Rough figures, taken from calculations and perturbed at random

{"compound": "α-Al2O3", "space_group": "R-3c", "system": "Hf_Al-Zn_Al pair", "method": "approximate HSE06", "+2/+1 charge-state transition energy above the VBM [eV]": -0.06}
{"compound": "SiO2", "space_group": "P3221", "system": "Ge migration by the interstitial mechanism, α-quartz, charge +2", "method": "approximate HSE06", "migration barrier (along [0 0 1]) [eV]": 0.67}
{"compound": "diamond cubic Si", "space_group": "Fd-3m", "system": "nearest-neighbor pair of a C interstitial and In on the Si site", "method": "approximate HSE06", "fixed-charge binding energy for In_Si(-1) + C_i(+1) → In_Si–C_i(0) [eV]": 1.04}
{"compound": "4H-SiC", "space_group": "P63mc", "system": "B_Si-F_i complex", "method": "approximate HSE06", "remark": "B_Si–F_i can rearrange into a lower defect", "binding energy (positive if they attract) (B_Si(-1) + F_i(+1) → B_Si–F_i(0)) [eV]": 1.8}
{"compound": "rhombohedral LaAlO3", "space_group": "R-3c", "system": "Hf substituting for Al adjacent to the V_O defect", "method": "approximate HSE06", "binding energy associated with Hf_Al(+1) + v_O(0) + 2 e⁻ → Hf_Al–v_O(-1) [eV]": 0.31}
{"compound": "zinc-blende ZnS", "system": "interstitial P in charge state -1", "method": "approximate HSE06", "activation energy for migration (in all three dimensions) [eV]": 0.76}
{"compound": "ZnTe", "space_group": "F-43m", "system": "Ti_i carrying total charge +1, zinc-blende, unpaired electrons: 3", "method": "approximate r2SCAN", "long-range migration barrier (in all three dimensions) [eV]": 1.88}
{"compound": "wurtzite ZnO", "space_group": "P63mc", "system": "Mg on Zn's site next to interstitial Zn", "method": "approximate HSE06", "remark": "Mg_Zn–Zn_i(+2) has rearranged away from the named sites", "E_B (neutral) [eV]": 0.33}
{"compound": "bixbyite In2O3", "space_group": "Ia-3", "system": "F interstitial paired with a F_i interstitial", "method": "approximate HSE06", "remark": "F_i–F_i(+1) can rearrange into a lower defect; F_i–F_i(0) can rearrange into a lower defect; F_i–F_i can rearrange into a lower defect", "ε(+1/0) − E_V [eV]": 0.02}
{"compound": "GaN", "system": "interstitial O in charge state 0, wurtzite", "method": "approximate r2SCAN", "migration barrier (within the (0 0 1) plane) [eV]": 1.25}
{"compound": "β-Ga2O3", "space_group": "C2/m", "system": "indium substituting for gallium next to a H_i interstitial", "method": "approximate HSE06", "remark": "at or just beyond a band edge in HSE06", "+1/-1 ionization level above the VBM [eV]": 4.83}
{"compound": "bulk 2H-WS2", "system": "Re replacing a W atom", "method": "approximate HSE06", "remark": "the donor level of Re_W is probably too deep", "transition level above valence band (0/-1) [eV]": 1.45}
{"compound": "HfO2", "space_group": "Pca21", "system": "titanium migration by the interstitial mechanism, polar orthorhombic, charge +4", "method": "approximate r2SCAN", "migration barrier (along [0 0 1]) [eV]": 2.61}
{"compound": "GaP", "space_group": "F-43m", "system": "vanadium migration by the interstitial mechanism, zinc-blende, charge 0, unpaired electrons: 5", "method": "approximate r2SCAN", "3D migration barrier [eV]": 0.53}
{"compound": "zinc-blende SiGe", "space_group": "F-43m", "system": "silicon vacancy next to a silicon vacancy, an ordered alloy", "method": "approximate HSE06", "remark": "v_Si–v_Si(+1) can rearrange into a lower defect; v_Si–v_Si(0) can rearrange into a lower defect; v_Si–v_Si can rearrange into a lower defect", "energy of the +1/0 transition above the valence band top [eV]": 0.36}
{"compound": "C", "space_group": "Fd-3m", "system": "N substituting for C", "method": "approximate HSE06", "ε(+1/0) measured down from the conduction band edge [eV]": 1.37}
{"compound": "baddeleyite (ZrO2)", "system": "Sr on Zr's site", "method": "approximate HSE06", "remark": "the host may rearrange around Sr_Zr(0)", "(0/-2) level measured from the valence band maximum [eV]": 0.95}
{"compound": "AlAs", "space_group": "F-43m", "system": "interstitial Pd with charge 0, zinc-blende", "method": "approximate r2SCAN", "remark": "The lowest form's or the saddle's largest moves, in the smaller cell and then in HSE06, add up to over 0.8 Å, so HSE06's value is less sure", "migration barrier (in all three dimensions) [eV]": 0.04}
{"compound": "AlN", "system": "interstitial Pd, q = 0, wurtzite", "method": "approximate HSE06", "migration barrier (within the (0 0 1) plane) [eV]": 0.83}
{"compound": "zircon (ZrSiO4)", "system": "Al_Si-Y_Zr complex", "method": "approximate HSE06", "remark": "the host may rearrange around Al_Si–Y_Zr(+1)", "complex binding energy with E_F at the valence band's top [eV]": 0.4}
{"compound": "beta-Si3N4", "space_group": "P63/m", "system": "nearest-neighbor pair of hafnium at a silicon site and boron replacing a silicon atom", "method": "approximate HSE06", "0/-1 ionization level above the VBM [eV]": 1.39}
{"compound": "zinc-blende CdTe", "space_group": "F-43m", "system": "Ag substituting for Cd paired with the Te monovacancy at nearest-neighbour distance", "method": "approximate HSE06", "binding energy of the complex formed via Ag_Cd(-1) + v_Te(+2) → Ag_Cd–v_Te(+1) [eV]": 0.41}
{"compound": "bixbyite Y2O3", "system": "1NN complex of the Ge_Y substitutional defect with a vacancy on the O sublattice", "method": "approximate HSE06", "remark": "some electrons of Ge_Y(-3) may be the host's own", "energy gain upon Ge_Y(-3) + v_O(0) → Ge_Y–v_O(-3) [eV]": 2.11}
{"compound": "quartz-type GeO2", "system": "P replacing a Ge atom next to a vacant O site", "method": "approximate HSE06", "remark": "P_Ge–v_O(+3) has rearranged away from the named sites; P_Ge–v_O(+3) may not be converged", "ε(+3/+1) − E_V [eV]": 3.67}